Surrogate-model predictions

rhombohedral Bi(0001) covered by cubic Co<sub>2</sub>MnSi(110)
functional: ML-r2SCAN+rVV10
work of separation per unit area: 1.3 J/m^2

cubic CuI(110) covered by stannite-type Cu<sub>2</sub>CdGeTe<sub>4</sub>(001)
functional: ML-r2SCAN+rVV10
work of separation per unit area: 0.26 J/m^2

bcc Cs(100) covered by β-Ta<sub>2</sub>N(0001)
functional: ML-r2SCAN+rVV10
work of separation per unit area: 1.3 J/m^2

rhombohedral KPrS<sub>2</sub>(10-14) covered by orthorhombic V<sub>3</sub>B<sub>4</sub>(001)
functional: ML-r2SCAN+rVV10
remark: this method failed a lab check: work of separation
work of separation per unit area: 1.42 J/m^2

orthorhombic PdSi(101) covered by hexagonal TaS<sub>2</sub>(0001)
functional: ML-r2SCAN+rVV10
work of separation per unit area: 1.17 J/m^2

hexagonal CaP(10-10) covered by monoclinic Ba<sub>2</sub>Bi<sub>2</sub>O<sub>5</sub>(10-1)
functional: ML-r2SCAN+rVV10
work of separation per unit area: 1.2 J/m^2

cubic YIr<sub>2</sub>(111) covered by cubic LaMg<sub>2</sub>(111)
functional: ML-r2SCAN+rVV10
work of separation per unit area: 3.24 J/m^2

Na(110) coating on Pd<sub>2</sub>Si(0001) (Fe2P type)
functional: ML-r2SCAN+rVV10
remark: this method has passed no lab check, and failed one on pairs that react
interface separation energy: 1.49 J/m^2